Task: estimate the ML-r2SCAN result for Sc<sub>9</sub>Fe<sub>3</sub>O<sub>16</sub>F<sub>4</sub> in P2<sub>1</sub>/m (remark: without LO-TO splitting).
Answer: highest phonon wavenumber at q = 0 (without LO–TO splitting) 735 cm⁻¹

Task: estimate the ML-r²SCAN+U result for MnCrGaO<sub>4</sub> in R3m (remark: without LO-TO splitting).
Answer: highest phonon wavenumber at q = 0 (without LO–TO splitting) 689 cm⁻¹

Task: estimate the ML-r2SCAN result for Pb<sub>6</sub>Cr<sub>9</sub>O<sub>2</sub>S<sub>22</sub> in R-3 (remark: without LO-TO splitting).
Answer: highest phonon wavenumber at q = 0 (without LO–TO splitting) 456 cm⁻¹

Task: estimate the ML-r2SCAN result for KInF<sub>3</sub> in C2/m (remark: without LO-TO splitting).
Answer: highest phonon wavenumber at q = 0 (without LO–TO splitting) 477 cm⁻¹

Q: What does ML-r²SCANh give for Cd<sub>2</sub>SnSiAs<sub>4</sub> in I-4 (remark: without LO-TO splitting)?
A: The highest phonon wavenumber at q = 0 (without LO–TO splitting) is 383 cm⁻¹.

Q: What does ML-r²SCAN+U give for MnCu<sub>2</sub>O<sub>4</sub> in Fd-3m (remark: without LO-TO splitting)?
A: The highest phonon wavenumber at q = 0 (without LO–TO splitting) is 638 cm⁻¹.

Task: estimate the ML-r²SCANh result for Sb<sub>2</sub>O<sub>5</sub> in C2/c (remark: without LO-TO splitting).
Answer: highest phonon wavenumber at q = 0 (without LO–TO splitting) 873 cm⁻¹

Q: What does ML-r²SCAN+rVV10 give for SrLaAuTe<sub>2</sub>Se in Cmcm (remark: without LO-TO splitting)?
A: The highest phonon wavenumber at q = 0 (without LO–TO splitting) is 161 cm⁻¹.

Task: estimate the ML-r²SCAN+rVV10 result for Cs<sub>2</sub>HfSe<sub>3</sub> in C2/m (remark: without LO-TO splitting).
Answer: highest phonon wavenumber at q = 0 (without LO–TO splitting) 220 cm⁻¹

Task: estimate the ML-PBEsol result for BaGa<sub>4</sub>ThN<sub>6</sub> in Cm (remark: without LO-TO splitting).
Answer: highest phonon wavenumber at q = 0 (without LO–TO splitting) 730 cm⁻¹

Task: estimate the ML-r2SCAN result for MnFeB<sub>4</sub> in Cmmm (remark: without LO-TO splitting).
Answer: highest phonon wavenumber at q = 0 (without LO–TO splitting) 970 cm⁻¹

Q: What does ML-r²SCAN+rVV10 give for Nb<sub>2</sub>Hg<sub>5</sub>W<sub>6</sub>Se<sub>17</sub> in P6/mmm (remark: without LO-TO splitting)?
A: The highest phonon wavenumber at q = 0 (without LO–TO splitting) is 328 cm⁻¹.